Estimated by a model fitted to DFT

film of orthorhombic Sc2Te3(001) on triclinic Te3SeO8(001)
functional: estimated r²SCAN+rVV10
work of separation (WoS): 0.5 J m-2

film of cubic TaIr3(110) on monoclinic ZnV2O6(001)
functional: estimated r²SCAN+rVV10
remark: this method failed a lab check: work of separation
work of separation (WoS): 2.2 J m-2

Fm-3m LiCl(100) on R-3m CuCrO2(11-20)
functional: estimated r²SCAN+rVV10
work of separation (WoS): 0.7 J m-2

film of cubic AlAs(110) on hexagonal InN(11-20)
functional: estimated r²SCAN+rVV10
work of separation (WoS): 1.6 J m-2

film of tetragonal AlInAs2(001) [zincblende (100)] on tetragonal MgSiAs2(001)
functional: estimated r²SCAN+rVV10
work of separation (WoS): 1.3 J m-2

film of monoclinic Nb2Se(100) on cubic NbC(100)
functional: estimated r²SCAN+rVV10
work of separation (WoS): 2.2 J m-2

film of marcasite-type NiSb2(010) on monoclinic Cu2SiS3(010)
functional: estimated r²SCAN+rVV10
remark: this method failed a lab check: work of separation
work of separation (WoS): 1 J m-2

film of cubic MgRh2O4(100) on tetragonal PrOBr(001)
functional: estimated r²SCAN+rVV10
work of separation (WoS): 1.4 J m-2

RuAl(110) in contact with K-terminated KMgF3(001)
functional: estimated r²SCAN+rVV10
remark: this method failed a lab check: a work of adhesion's change between two substrates
interfacial cleavage energy: 0.2 J m-2

film of chalcopyrite AgAlTe2(101) on tetragonal BaSe3(100)
functional: estimated r²SCAN+rVV10
work of separation (WoS): 0.3 J m-2

film of cubic CoSi(100) on kagome CoSn(10-10)
functional: estimated r²SCAN+rVV10
work of separation (WoS): 2.7 J m-2

Pnma Nb2C(011) on I-42d MgGeP2(001)
functional: estimated r²SCAN+rVV10
remark: this method failed a lab check: work of separation
work of separation (WoS): 2.6 J m-2